These calculated values have been blurred a little, so none is exact.

For Ba0.5Sr0.5ZrO3/SrSnO3 on Ba0.5Sr0.5ZrO3(001) (remark: this method failed a lab check: barrier for electrons), the electron barrier from the first layer into the second at the approximate dielectric-dependent hybrid + spin-orbit coupling level of theory is about -1.66 eV.
Here the conduction offset (film less substrate) for P21/c GeS2(001) on P-421m BaS3(101) is given by approximate r2SCAN+rVV10 with HSE06 band edges as -1.64 eV.
Modelling V_O-N_O in monoclinic zirconium dioxide (No. 14) (remark: at or just beyond a band edge in HSE06) with approximate PBE0, one finds that the transition level below conduction band (-1/-2) is about -0.14 eV.
Within approximate HSE06 hybrid DFT, the binding energy (positive if they attract) (between neutral defects) for Si_La-Hf_La in hexagonal lanthana (remark: the host may rearrange around Hf_La–Si_La(0); a level of Hf_La(0) may be missing) comes to about 1.13 eV.
With approximate r2SCAN meta-GGA, the lowest energy found relative to the nearest pair (charge 0, 4.01 Å apart) for N_O-Ge_In in bixbyite indium(III) oxide (No. 206) is 0.36 eV.
